Compound  Symmetry  Case  Functional  RPBE ΔE_ads(*H) [eV]
Sb2YTe4  I-42d  (112) surface  ML-RPBE  0.11